At the ML-DFT (r2SCAN) level, Mg3Cu (space group I4/mmm) shows a magnetisation of 0.035 T.
According to ML-DFT (r2SCAN), La3TiMn3V (space group R3m) has a magnetisation of 0.062 T.
According to ML-r2SCAN+U, Zn3Ga4Cr2O12 (space group C2/m, No. 12) has a magnetisation of 0.004 T.
At the ML-r2SCAN+U level, NiTlGaF6 (space group P312, No. 149) shows a magnetisation of 0.197 T.